Approximate values from a learned model for materials that may not exist (not first-principles results)

Rb5PuN3 in Pnma by ML-r2SCAN -> modulus of elasticity in shear 10 GPa
Au1 Pd5 V2 in Pbam by ML-r²SCAN+rVV10 -> modulus of elasticity in shear 71 GPa
Mo1 Zn15 in P6̄m2 by ML-r2SCAN -> modulus of elasticity in shear 45 GPa
Au1 Pd3 Sn4 Sr2 in P4̄m2 by ML-r2SCAN -> modulus of elasticity in shear 20 GPa
Al4 Fe1 Ge4 Y2 in P6̄2m by ML-r2SCAN -> modulus of elasticity in shear 56 GPa
La3Pt2 in R-3 by ML-r2SCAN -> modulus of elasticity in shear 12 GPa
Mn1 Os1 Ti2 in Fm3̄m by ML-r2SCAN -> modulus of elasticity in shear 88 GPa
TaVGe2 in R3 by ML-r2SCAN -> modulus of elasticity in shear 98 GPa
Al3 Si1 Sr1 in I4mm by ML-r2SCAN -> modulus of elasticity in shear 29 GPa
ordered CdSn₀.₅Si₀.₅P₂ in Pc by ML-r²SCAN+rVV10 -> modulus of elasticity in shear 35 GPa
ZrFe2Ga2B4 in Immm by ML-r2SCAN -> modulus of elasticity in shear 121 GPa
Ge2 Lu4 Nb4 Sn3 in P6̄m2 by ML-r2SCAN -> modulus of elasticity in shear 60 GPa
Ti8C4O3 in R-3m by ML-r2SCAN -> modulus of elasticity in shear 144 GPa
NaTl3Se4 in Cmmm by ML-r2SCAN -> modulus of elasticity in shear 19 GPa
As3 O6 Si1 in R3̄m by ML-r2SCAN -> modulus of elasticity in shear 12 GPa
Hf3 Mn1 Si6 Ti2 in Immm by ML-r²SCAN+rVV10 -> modulus of elasticity in shear 112 GPa
Al4 Fe1 Na1 O8 in Pm by ML-r²SCAN+U -> modulus of elasticity in shear 105 GPa
Nb3 S5 W2 in I4₁/amd by ML-r²SCAN+rVV10 -> modulus of elasticity in shear 59 GPa
ordered MgTe₀.₂Se₀.₆S₀.₂ in P2₁ by ML-r2SCAN -> modulus of elasticity in shear 17 GPa
SrCoN3 in C2/m by ML-PBEsol -> modulus of elasticity in shear 15 GPa
PbTiO4 in Pbcn by ML-r2SCAN -> modulus of elasticity in shear 71 GPa
Li2NpSe3 in Cmmm by ML-r2SCAN -> modulus of elasticity in shear 24 GPa
Al5 Bi2 C3 in R3̄m by ML-r2SCAN -> modulus of elasticity in shear 41 GPa
In2Cu9Ag3Ru in R-3m by ML-r2SCAN -> modulus of elasticity in shear 40 GPa